monolayer SnSe on Td-MoTe2 by ML-r2SCAN+rVV10 with HSE06 band edges (remark: this method failed a lab check) => electron Schottky barrier 1.36 eV
ML MoSSe (S side down)/Tl(0001) interface by ML-r2SCAN+rVV10 with HSE06 band edges (remark: this method failed a lab check) => electron Schottky barrier 0.17 eV
monolayer WSe2 on HfTe2 by ML-r2SCAN+rVV10 with HSE06 band edges (remark: this method failed a lab check) => electron Schottky barrier 1.35 eV
ML BiOCl/PtTe interface by ML-r2SCAN+rVV10 with HSE06 band edges (remark: this method failed a lab check) => electron Schottky barrier 0.15 eV
ML ZrS3/Rh(110) interface by ML-r2SCAN+rVV10 with HSE06 band edges (remark: this method failed a lab check) => electron Schottky barrier 0.37 eV
ML α-In2Se3 (octahedral In down)/TiTe2 interface by ML-r2SCAN+rVV10 with HSE06 band edges (remark: this method failed a lab check) => electron Schottky barrier -0.12 eV
monolayer MoSi2N4 on Cu(111) by ML-r2SCAN+rVV10 with HSE06 band edges (remark: this method failed a lab check) => electron Schottky barrier 0.60 eV
ML PtSe2/TaSe2 interface by ML-r2SCAN+rVV10 with HSE06 band edges (remark: this method failed a lab check) => electron Schottky barrier 1.29 eV